cubic thallium lithium americium iodide Tl2LiAmI6 in Fm-3m, #225 was studied in ML-r2SCAN+rVV10 shifted to the HSE06 gap, where its static refractive index n(0) equals 2.29. SrLaAgO2S in Cmce was studied in ML-r2SCAN+rVV10 shifted to the HSE06 gap, where its static refractive index n(0) equals 2.22. Within ML-r2SCAN shifted to the HSE06 gap, monoclinic La2Si3O9 in C2/m, #12 is found to have a static refractive index n(0) of 1.77. rhombohedral lithium magnesium vanadium nitride Li3MgVN3 in R-3, #148 was studied in ML-r2SCAN shifted to the HSE06 gap, where its static refractive index n(0) equals 2.32. hexagonal cesium rubidium indium chloride Cs3Rb2InCl6 in P6322, #182 was studied in ML-r2SCAN+rVV10 shifted to the HSE06 gap, where its static refractive index n(0) equals 1.67. Within ML-r2SCAN shifted to the HSE06 gap, monoclinic MoYO4Br in C2/m, #12 is found to have a static refractive index n(0) of 1.98. Within ML-r2SCAN+rVV10 shifted to the HSE06 gap, triclinic Tl2K3H10S5Br5 in P-1, #2 is found to have a static refractive index n(0) of 1.91. Within ML-r2SCAN shifted to the HSE06 gap+SOC, orthorhombic SnSrBa2Te3S10 in Cmc21, #36 is found to have a static refractive index n(0) of 2.93. Within ML-r2SCAN+rVV10 shifted to the HSE06 gap, cubic lithium magnesium chloride Li6MgCl8 in Fm-3m, #225 is found to have a static refractive index n(0) of 1.69. triclinic Tl2CuAsPdBr9 in P-1, #2 was studied in ML-r2SCAN+rVV10 shifted to the HSE06 gap, where its static refractive index n(0) equals 2.54. SrCa2MoN4 in Pmn21 was studied in ML-r2SCAN shifted to the HSE06 gap, where its static refractive index n(0) equals 2.26. Within ML-r2SCAN+rVV10 shifted to the HSE06 gap, monoclinic TeS in C2, #5 is found to have a static refractive index n(0) of 3.25.